Machine-learning estimates, not calculations

We ran estimated r2SCAN+rVV10 on an orthorhombic V6Si5(011)/tetragonal Nb3B2(100) junction and found that its work of separation (WoS) is 4.17 J/m^2.